Estimated by a model fitted to DFT

1. Pnma Ni2Si(100) on Fm-3m HfN(100): ML-estimated r2SCAN+rVV10 work of separation W_sep 3.55 J/m^2
2. orthorhombic PtGe(001) deposited on orthorhombic CsCuO(110): ML-estimated r2SCAN+rVV10 (remark: this method failed a lab check: work of separation) work of separation W_sep 0.57 J/m^2
3. anti-CdI2-type Nb2C(01−12)/AgMg(110) interface: ML-estimated r2SCAN+rVV10 (remark: this method has passed no lab check, and failed one on pairs that react) work of separation W_sep 2.24 J/m^2
4. P63/mmc Ta3AlC2(0001) on P63/mmc Ti2GaN(0001): ML-estimated r2SCAN+rVV10 work of separation W_sep 6.18 J/m^2
5. Fm-3m CoSi2(111) on Fm-3m SrCl2(111): ML-estimated r2SCAN+rVV10 (remark: this method failed a lab check: work of separation) work of separation W_sep 0.31 J/m^2
6. P63/mmc Mg(10-11) on R-3m KLaO2(10-14): ML-estimated r2SCAN+rVV10 (remark: this method failed a lab check: work of separation) work of separation W_sep 0.5 J/m^2
7. α-BiNbO4(010) deposited on tetragonal CuInSe2(103): ML-estimated r2SCAN+rVV10 work of separation W_sep 0.49 J/m^2
8. Pnma PbBr2(001) on Cmcm BaZnOS(011): ML-estimated r2SCAN+rVV10 work of separation W_sep 0.48 J/m^2
9. tetragonal ZnSiAs2(110) deposited on tetragonal Cu2ZnGeSe4(101): ML-estimated r2SCAN+rVV10 work of separation W_sep 0.92 J/m^2
10. P63/mmc AlTi4N3(0001) on Pm-3m HoTl(111): ML-estimated r2SCAN+rVV10 work of separation W_sep 3 J/m^2
11. orthorhombic Ag2SO4(011) deposited on cubic ZnSe(110): ML-estimated r2SCAN+rVV10 work of separation W_sep 0.95 J/m^2
12. cubic ScS(100) deposited on rhombohedral LaCuO3(01-12): ML-estimated r2SCAN+rVV10 work of separation W_sep 5.21 J/m^2
13. fcc Rh(100) deposited on rhombohedral CuGaO2(01-12): ML-estimated r2SCAN+rVV10 (remark: this method failed a lab check: work of separation) work of separation W_sep 1.94 J/m^2
14. rhombohedral CuRhO2(10-14) deposited on tetragonal HfO2(101): ML-estimated r2SCAN+rVV10 work of separation W_sep 1.26 J/m^2
15. cubic RuAl(100) deposited on monoclinic ZrO2(11-1): ML-estimated r2SCAN+rVV10 (remark: this method failed a lab check: work of separation) work of separation W_sep 2.16 J/m^2
16. hexagonal Ta5N6(10-10) deposited on tetragonal TaP(001): ML-estimated r2SCAN+rVV10 work of separation W_sep 4.39 J/m^2